Estimates only: a machine-learned model predicted what each named method would give, and no value below is a calculation or measurement. Some random noise has been added.

This section concerns the CuAu(101)/C49-type TiSi2(010) boundary decorated with 9.6e14 B atoms per square centimetre (remark: not checked against measurements), whose relaxed film-substrate work of separation in ML-r2SCAN is about 1.5 J/m².
The predicted relaxed work of separation (impurity left on the energetically preferred surface) for TiSi2(001) (C49 structure) coated with Al(001), with S impurities at 9.5e14 cm⁻² at the boundary (remark: not checked against measurements), using ML-r2SCAN, is 0.64 J/m2.
For Ag(001) in contact with Ta-ended TaN(0001) (ε-TaN structure) across an interface containing F at 7.7 atoms per nm² (remark: not checked against measurements), ML-r2SCAN gives the relaxed adhesion energy (work per area to split the interface, minimized over which surface keeps the impurity) as 0.4 J/m².
If you need the interfacial work of separation (both surfaces relaxed, impurity retained by the one that binds it more strongly) for Co(0001) bonded to X1 oxyorthosilicate-type La2SiO5(100) with F at a coverage of 1/3 ML in between (remark: this method failed a lab check: a work of adhesion's change between two substrates), ML-r2SCAN+rVV10 gives 0.9 J/m².
For the relaxed film-substrate work of separation for Cr(110) on VC(001) (rock salt structure) with N impurities at 1.3e15 cm⁻² between them (remark: this method has passed no lab check, and failed one on pairs that react), the ML-r2SCAN+rVV10 value is 1.0 J/m2.
According to ML-r2SCAN+rVV10, the interfacial work of separation for a layer of Be(0001) on a substrate of B-ended aluminium diboride-type NbB2(0001) with 12.0 Al atoms per square nanometre sandwiched between them (remark: this method has passed no lab check, and failed one on pairs that react) equals 3.12 J/m2.
For SrF2(110) (fluorite structure) coated with Ru(0001), with 2.1e14 atoms/cm² of P at the boundary (remark: not checked against measurements), the relaxed work of separation expected from ML-r2SCAN is 0.1 J/m2.
Evaluating the relaxed adhesion energy (work per area to split the interface, minimized over which surface keeps the impurity) for a layer of Ga(010) on a substrate of WSi2(101) (molybdenum disilicide structure) with 1.1e15 Cl atoms per square centimetre sandwiched between them (remark: this method has passed no lab check, and failed one on pairs that react) with ML-r2SCAN+rVV10 gives 0.7 J/m².
Checked the ML-r2SCAN relaxed separation work for Rh(111) on Sr-ended orthorhombic perovskite-type SrHfO3(101) with 3.0 atoms of Cr per square nanometre between them (remark: not checked against measurements) and got 1.9 J/m².
For Ca(001)/ReB2(11-20) (rhenium diboride structure) with 4.5e14 atoms/cm² of Zr between film and substrate (remark: this method has passed no lab check, and failed one on pairs that react), the work of separation expected from ML-r2SCAN+rVV10 is 2.4 J/m2.
Question: For Ag(001) deposited over C at 10.0 atoms per nm² on Ga2O3(100) (β-gallia structure) (remark: this method failed a lab check: a work of adhesion's change between two substrates), what is the relaxed work of separation (cost per unit area of detaching the film, with the impurity on the more favourable face) in ML-r2SCAN+rVV10? Answer: 0.4 J/m².
ML-r2SCAN+rVV10 | Hf(0001) on Hf-ended HfB2(0001) (aluminium diboride structure) with a sheet density of 3.4e14 O atoms per cm² where the two meet (remark: this method has passed no lab check, and failed one on pairs that react) | interfacial work of separation (both surfaces relaxed, impurity retained by the one that binds it more strongly) | 3.59 J/m2
If ML-r2SCAN+rVV10 is used for the Sn(100)-on-rock salt-type HfN(001) interface carrying 1.2e15 Si atoms per square centimetre (remark: this method has passed no lab check, and failed one on pairs that react), the resulting relaxed adhesion energy (work per area to split the interface, minimized over which surface keeps the impurity) is 1.46 J/m².
